Surrogate-model predictions for possibly hypothetical materials (not simulated directly).

rhombohedral Rb2BaAu3As2 (space group R-3m) | ML-r²SCAN+rVV10 | energy offset of the second conduction band from the first: 0.55 eV
monoclinic Ba7Sr14Al8SbP21 (space group Cm) | ML-r²SCAN+rVV10 | energy offset of the second conduction band from the first: 0.23 eV
triclinic C15K15BrO4 (space group P-1) | ML-r²SCAN+rVV10 | energy offset of the second conduction band from the first: 0.07 eV
rhombohedral ordered Sr0.5Ba0.5Po (space group R-3m) | ML-r²SCAN+rVV10 | energy offset of the second conduction band from the first: 1.82 eV
tetragonal PbLi2SiSe4 (space group I-42m) | ML-r2SCAN | energy offset of the second conduction band from the first: 0.78 eV
Mn2OBr2 (space group C2/m) | ML-r²SCAN+rVV10 | energy offset of the second conduction band from the first: 0.90 eV
orthorhombic Li3NdY2Te2Se4 (space group Cmc21) | ML-r2SCAN | energy offset of the second conduction band from the first: 0.17 eV
tetragonal LaHo2BiO6 (space group I41md) | ML-r2SCAN | energy offset of the second conduction band from the first: 0.75 eV